| formula | symmetry | method | result |
|---|---|---|---|
| BaNi7P | Pmmm, no. 47 | ML-r2SCAN | energy by which FM order is favored over the best competing order -1 meV per magnetic atom |
| FeZrAs2O2 | Imm2 | ML-r2SCAN | imaginary dielectric function ε2 (interband only) at 2 eV 12 |
| AuMgSr | C2/m, no. 12 | ML-r2SCAN | imaginary dielectric function ε2 (interband only) at 0.75 eV 46 |
| LiP2Se6V | R-3, no. 148 | ML-r2SCAN+rVV10 | magnon bandwidth 19 meV |